Output of a DFT surrogate for possibly hypothetical materials (not first-principles results):

| Compound | Space group | Functional | Formation energy from the elements [eV per atom] |
|---|---|---|---|
| CaCdIn(OH)S3 | R-3m, No. 166 | ML-HSEsol | -1.27 |
| Hf3Pd2IrGa3 | P-62m, No. 189 | ML-r²SCAN | -0.80 |